Calculated results with some random noise added

wurtzite GaN, complex of C on the Ga sublattice and F at a site normally held by N at nearest-neighbour separation; approximate HSE06; binding energy (positive if they attract) (C_Ga(+1) + F_N(0) + e⁻ → C_Ga–F_N(0)): 1.4 eV
C (Fd-3m), Mg on C's site next to O on C's site; approximate HSE06; binding energy evaluated at the conduction band's bottom: 3.28 eV
diamond cubic Si, Pd at a Si site paired with a H interstitial; approximate HSE06; binding energy of the +1 complex: 0.84 eV
cubic BN, Be substituting for B paired with one C atom in place of a host B atom at nearest-neighbour distance; approximate HSE06; complex binding energy for total charge 0: 0.87 eV
monoclinic HfO2, Sr_Hf-Ta_Hf pair; approximate HSE06; stabilization energy of the pair in Sr_Hf(-2) + Ta_Hf(+1) → Sr_Hf–Ta_Hf(-1): 0.63 eV
zinc-blende GaAs, arsenic vacancy next to a V_Ga vacancy; approximate HSE06 (remark: v_As can rearrange into a lower defect; v_Ga can rearrange into a lower defect); fixed-charge binding energy (q = 0): 1.96 eV
monoclinic ZrO2, Sr at a site normally held by Zr with Nb occupying one Zr site as its nearest neighbour; approximate HSE06; binding energy for E_F pinned at the conduction band's bottom: -0.3 eV
zircon-type HfSiO4, complex of P on the Si sublattice and the Si-on-Hf substitution at nearest-neighbour separation; approximate HSE06 (remark: P_Si–Si_Hf(-4) may not be converged; the host may rearrange around P_Si–Si_Hf(-4)); stabilization energy of the pair in P_Si(-2) + Si_Hf(-2) → P_Si–Si_Hf(-4): 1.9 eV
wurtzite AlN, Y substituting for Al with Be at a site normally held by Al as its nearest neighbour; approximate HSE06; complex binding energy, Be_Al(-1) + Y_Al(0) → Be_Al–Y_Al(-1): 0.26 eV
InGaZnO4 (P2/m), H atom at an interstitial site beside substitutional Sn on the Ga sublattice, an ordered alloy; approximate HSE06; pair binding energy (Sn_Ga(+1) + H_i(+1) + 2 e⁻ → Sn_Ga–H_i(0)): -0.1 eV
4H-SiC (P63mc), V_Si-O_i pair; approximate HSE06 (remark: v_Si–O_i can rearrange into a lower defect; v_Si can rearrange into a lower defect); association energy for v_Si(0) + O_i(+1) → v_Si–O_i(+1): 3.98 eV
zinc-blende GaP (F-43m), Cd_Ga-H_i complex; approximate HSE06; binding energy (positive if they attract) (Cd_Ga(-1) + H_i(-1) → Cd_Ga–H_i(-2)): -0.32 eV